Formula	Space group	Method	IP [eV]
Ca2Li2O3(11-26) surface	R-3m, No. 166	ML-r2SCAN	4.06